Machine-learning estimates, not calculations

Compound  Theory  Remark  Work of separation [J m⁻²]
Sn(101) (I41/amd) on a Li(110) (Im-3m) substrate  estimated r2SCAN+rVV10  -  1.56
Fm-3m BaSe(100) on P42/m PdS(001)  estimated r2SCAN+rVV10  -  0.94
Ti3InN(100) (Pm-3m) on a Sb2Se3(101) (Pnma) substrate  estimated r2SCAN+rVV10  this method failed a lab check: work of separation  2.09
Pnma Ni2Ge(101) on P6/mmm BaAg5(10-10)  estimated r2SCAN+rVV10  -  1.87
WS2(0001) (P63/mmc) on a HgF2(110) (Fm-3m) substrate  estimated r2SCAN+rVV10  -  0.36
Fm-3m Li2Te(111) on P42/mnm SnO2(100)  estimated r2SCAN+rVV10  -  0.68
TaB(001) (Cmcm) on a NiSi(111) (Pnma) substrate  estimated r2SCAN+rVV10  -  4.4
NiSb2(010) (Pnnm) on a K2Se3(010) (Cmc21) substrate  estimated r2SCAN+rVV10  this method failed a lab check: work of separation  0.46
Fm-3m PaN(100) on I41md TaP(001)  estimated r2SCAN+rVV10  -  3.03
LaRu2(111) (Fd-3m) on a Pm(0001) (P63/mmc) substrate  estimated r2SCAN+rVV10  -  2.41
Fm-3m Ni(111) on R-3m RbNdSe2(10-11)  estimated r2SCAN+rVV10  this method failed a lab check: work of separation  1.02
P42/mnm TiO2(100) on R-3m RbErS2(10-14)  estimated r2SCAN+rVV10  -  0.66
CuPd(110)/BaWO4(101) (scheelite type)  estimated r2SCAN+rVV10  this method failed a lab check: a work of adhesion's change between two substrates  0.64
TlErS2(0001) (R-3m) on a Cs2Se3(110) (Cmc21) substrate  estimated r2SCAN+rVV10  -  0.3
Cu3Au(111)/La-terminated La2SiO5(010) (X1 oxyorthosilicate type)  estimated r2SCAN+rVV10  this method failed a lab check: a work of adhesion's change between two substrates  0.9
Ibam SiS2(010) on Pnma CuSbS2(001)  estimated r2SCAN+rVV10  -  0.27
Fm-3m ThGe(100) on P63/mmc Ti(0001)  estimated r2SCAN+rVV10  -  2.91
BeF2(10-10) (P3121) on an IrF3(10-11) (R-3c) substrate  estimated r2SCAN+rVV10  -  1.39
MgPd(100) (Pm-3m) on a Mg3NF3(100) (Pm-3m) substrate  estimated r2SCAN+rVV10  this method failed a lab check: work of separation  1.25
YbHg(111) (Pm-3m) on a MgB2(10-11) (P6/mmm) substrate  estimated r2SCAN+rVV10  -  2.01
PrMg(111) (Pm-3m) on a Cu3Au(111) (Pm-3m) substrate  estimated r2SCAN+rVV10  -  2.54
Pm-3m YZn(100) on Pmmn Ag3Sn(100)  estimated r2SCAN+rVV10  -  2.29
TiN(001)/MoB2(10−14) (rhombohedral MoB2 type)  estimated r2SCAN+rVV10  this method has passed no lab check, and failed one on pairs that react  2.09
P4/mmm MnPt(110) on P21/m Nb2Se3(10-1)  estimated r2SCAN+rVV10  -  1.41
Re(10-10) (P63/mmc) on a Pr2O2Te(101) (I4/mmm) substrate  estimated r2SCAN+rVV10  this method failed a lab check: work of separation  1.52
I41/a CaZnF4(001) on Pnma CaMnO3(010)  estimated r2SCAN+rVV10  -  1.66
Ru(10-10) (P63/mmc) on a TiSi2(001) (Cmcm) substrate  estimated r2SCAN+rVV10  -  5.1
Pd2Si(0001) (P-62m) on a Tm(0001) (P63/mmc) substrate  estimated r2SCAN+rVV10  -  4
Rh(001)/HfSiO4(101) (zircon type)  estimated r2SCAN+rVV10  this method failed a lab check: a work of adhesion's change between two substrates  1.82
NiSi(001) (Pnma) on a ZnSiN2(010) (Pna21) substrate  estimated r2SCAN+rVV10  this method failed a lab check: work of separation  2.68
TiSb2(112) (I4/mcm) on a Pt2Ge(11-21) (P-62m) substrate  estimated r2SCAN+rVV10  -  2.32
LaSe(100) (Fm-3m) on a NbSe2(0001) (P63/mmc) substrate  estimated r2SCAN+rVV10  -  1.87